Values estimated by a neural network

1. F-43m CuBr(100) on Fm-3m CaO(100): ML-r²SCAN+rVV10 (remark: this method failed a lab check) work of separation W_sep 0.70 J/m²
2. cubic NaCl(100)/cubic KTaO₃(100) junction: ML-r²SCAN+rVV10 (remark: this method failed a lab check) work of separation W_sep 0.32 J/m²